BaMg2ZnS4 in Cmcm; ML-r2SCAN shifted to the HSE06 gap; RI at 589 nm: 2.3
In0.25Ga0.75As–In0.25Al0.75P heterointerface, coherently strained to (001)-oriented Al0.5Ga0.5P; ML-HSE06+SOC; estimated band gap E_g of In0.25Al0.75P: 2.0 eV
CaWSn in P4/nmm, neutral Ca vacancy, Ca-rich; ML-DFT-r2SCAN; total moment difference (final − initial): 0.0 Bohr magnetons
Cs4Na3Al2CdP5 in Pmm2; ML-HSE06+D3; net spin moment: 0.00 μ_B/atom
ScRhP2 in Fmm2; ML-DFT-r2SCAN; rms Fermi velocity ⟨v_F²⟩^(1/2): 4.0 ×10⁵ m/s
Ni3ScO in Cmcm; ML-DFT-r2SCAN; worst-axis ρ_0λ: 36 ×10⁻¹⁶ Ω m²
NaMg4Sb3 in R-3m; ML-r2SCAN shifted to the HSE06 gap; n_c(589 nm): 3.8
Cs2Pb2Cl5F in Amm2; ML-r2SCAN shifted to the HSE06 gap+SOC; refractive index in the long-wavelength limit: 1.9
CaBe2N2 in P-3m1; ML-DFT-r2SCAN; estimated band gap volume deformation potential: -0.1 eV
CaIr2PtRh6 in P1; ML-DFT-r2SCAN; relative change in magnetic moment per unit volumetric strain, (dM/M)/(dV/V): 8.0
BTe in R-3m; ML-r2SCAN+rVV10; hole effective mass along [001]: 0.3 mₑ
ScZrHf in P-3m1; ML-DFT-r2SCAN; interband imaginary permittivity ε″ at 2 eV: 23
Pb15GeO17 in Pmm2; ML-r2SCAN+rVV10 and r2SCAN; Froehlich coupling parameter of the electron polaron: 1.5
Pnma ScAlO3(100) on F-43m GaAs(100); ML-r2SCAN+rVV10 with HSE06 band edges; conduction band offset (ScAlO3 relative to GaAs): 1.4 eV
BaCa3Ti4O12 in Pm; ML-DFT-r2SCAN; highest longitudinal-optic mode frequency at the Brillouin zone centre: 816 cm^-1
MgCu2Zn3 in Immm; ML-DFT-r2SCAN; Re ε_r at 633 nm wavelength: -22
Sr2TeS in Pmmn; ML-r2SCAN+rVV10; inverse volume compressibility: 43 GPa
Ca12Al14O33 in P2/m; ML-DFT-r2SCAN; net spin moment: 0.00 μ_B/atom
YNbRh2 in Fm-3m; ML-r2SCAN+rVV10; E: 69 GPa
HfCr3InAg2SnS10 in I-4m2, temperature: 300 K; ML-DFT-r2SCAN; lattice thermal conductivity at a grain size of 100 nm: 1.4 W/(m K)
Sc6Au5Cu in Cmmm; ML-DFT-r2SCAN; Debye temperature θ_D: 257 K
C12H12BiBr3N2 in P-1; ML-r2SCAN+rVV10; A^U: 4
Ca2Pt2InGe3 in Cm; ML-DFT-r2SCAN; D(E_F): 0.31 per eV per atom
Sr3Hf8MgZnSn4 in Pmm2; ML-DFT-r2SCAN; −ε_1/ε_2 at 633 nm: 0.0
Nb3Cr(PO4)6 in R3; ML-DFT-r2SCAN; largest thin-film piezoelectric coefficient e_31,f: 0.16 C m⁻²
HfZr2Ni2Ge3Rh in Cmcm; ML-DFT-PBEsol; mean atomic volume: 16 Å³ per atom
Nd3Nb3Ga2Co5Ni2 in P1; ML-DFT-r2SCAN; λ × ρ_0: 30 ×10⁻¹⁶ Ω m²
SrSnS3 in Pnma; ML-r2SCAN+rVV10; estimated band gap volume deformation potential: 0.9 eV
Sr2Ti3Nb4O18 in P21/c; ML-r2SCAN+SOC; spin-orbit-induced spin splitting in the conduction band: 0 meV
Lu2Mo3O12 in P-421m; ML-DFT-r2SCAN; ν: 0.29
VSbTe7S2 in I4/mmm; ML-r2SCAN+rVV10; E(lowest non-FM order) − E(FM): -6 meV per magnetic atom
CdPa2Se6 in Cc; ML-r2SCAN shifted to the HSE06 gap+SOC; direct absorption onset at α = 1 μm⁻¹: 1.7 eV